Learned estimates of DFT results for real and hypothetical materials:

Formula; Symmetry; Method; C13 [GPa]
RaCd₃Si₃Te₁₀; No. 1; ML-DFT-r2SCAN; 14
Sc₄SeO₃; No. 65; ML-DFT-r2SCAN; 99
Pd₃SnO₈; No. 6; ML-DFT-r2SCAN; 75
Sc₂Hf₂O₇; No. 36; ML-DFT-r2SCAN; 113
ordered LaPt₂Ge₀.₅Sn₁.₅; No. 115; ML-DFT-r2SCAN; 112
TcIr₄Al₃; No. 139; ML-DFT-r2SCAN; 194
Si₇N₈; No. 2; ML-DFT-r2SCAN; 68
Sr2AlSbSe5; Cmc21; ML-r2SCAN+rVV10; 32
NdCuGe; P4/nmm; ML-DFT-r2SCAN; 62
Sc₂Rh₅PdB₂; No. 127; ML-DFT-r2SCAN; 157
Mg₁₄MnBi; No. 187; ML-DFT-r2SCAN; 25
Hf₂ZrCu₂Au; No. 123; ML-DFT-r2SCAN; 116
LuPd₂; No. 139; ML-DFT-r2SCAN; 100
BaSr7Mn2Si6O24; Amm2; ML-r2SCAN+U; 64
MnPd₂Ir₂; No. 139; ML-DFT-r2SCAN; 175
Mg₈Pt₂Ge; No. 71; ML-DFT-r2SCAN; 50